Estimates, from a fitted model

Columns: ML-estimated band gap E_g [eV]; ML-estimated Debye temperature [K]; ML-estimated bulk modulus [GPa]; ML-estimated fusion temperature [K]; ML-estimated shear modulus μ [GPa]
ZrSiO6 5.5, 478, 78, 1447, 41.5
Na2Zr3In2SiS12 2.3, 266, 44, 1242, 20.0
Sm2Ba6Li9V3N14 1.9, 376, 76, 1447, 44.5
CuCdAlSe3 2.1, 229, 64, 1315, 22.4
Eu2.97Sr0.03Ag2Sn2Se8 1.7, 177, 40, 1174, 18.0
C0.97N0.03 2.6, 1140, 150, 1968, 135
Cs1.84Rb0.16LiYCl6 7.4, 201, 21, 995, 11.3
Y2SeI2O11 4.3, 299, 60, 1103, 28.5
Cs2ZrI6 2.3, 107, 11, 1014, 6.3
Bi2Ru3P6O24 1.6, 376, 60, 1158, 38.6
TaTl5Ga2S8 2.1, 144, 26, 928, 9.9
Cs2NaInI6 2.2, 111, 13, 725, 6.2
YSrAsO 1.8, 323, 74, 2064, 43.9
NaAl(WO4)2 4.2, 394, 110, 1314, 47.5
Tl2Te2.96O0.04 0.56, 111, 22, 622, 8.6
RbPPbS3.9O0.1 2.5, 173, 19, 896, 10.7
SbSe1.98Te0.02NCl6 2.2, 143, 11, 358, 5.5
Ca2MnGe2O7 3.7, 369, 90, 1540, 26.3
Mg0.79Zn0.21O 6.0, 783, 160, 2457, 112
MnSi0.25Ge0.75N2 2.9, 571, 170, 1685, 81
Na0.32Bi1.6Sc0.4Se3 0.58, 178, 45, 1138, 19.4
SrTbCuSe3 2.0, 229, 52, 1495, 26.8
Li6PS5Br 3.7, 331, 31, 1070, 16.1
BaCs2GeS4 3.7, 164, 23, 1269, 9.8